Surrogate-model predictions

1. bcc Mo(100) deposited on cubic ScSe(100): surrogate r²SCAN+rVV10 work of separation 2.21 J/m²
2. Fm-3m VN(100) on Pm-3m CsAu(100): surrogate r²SCAN+rVV10 (remark: this method failed a lab check: work of separation) work of separation 0.68 J/m²